A fitted model's guesses for possibly hypothetical materials (not simulated directly):

Calculations on Ir(111) on Li2SiO3(100) (lithium metasilicate structure) with ML-r2SCAN+rVV10 (remark: this method failed a lab check) yield an interfacial work of separation of 0.57 J m⁻². With ML-r2SCAN+rVV10, we obtain for the VB(101) (CrB structure)/Pb(001) interface (remark: this method failed a lab check) an interfacial work of separation of 1.75 J m⁻².